| Compound | Symmetry | Theory | Largest ωLO among the polar modes [cm-1] |
|---|---|---|---|
| AcLaS₃ | #63 | ML-r2SCAN and PBEsol+U | 326 |
| Al₂Si₂Se₇ | #5 | ML-DFT-r2SCAN | 491 |
| SnBi₂F₈ | #12 | ML-r2SCAN and r2SCAN+rVV10 | 447 |
| lanthanum fluoride molybdate | #14 | ML-DFT-r2SCAN | 967 |
| Na2ScIn2P4Se17 | C2 | ML-r2SCAN and HSE06 | 465 |
| Bi2MgTiO6 | R3 | ML-DFT-r2SCAN | 711 |
| K₂PdP₂O₇ | #15 | ML-DFT-r2SCAN | 1216 |
| RbH₂S₃ | #1 | ML-r2SCAN and r2SCAN+rVV10 | 2591 |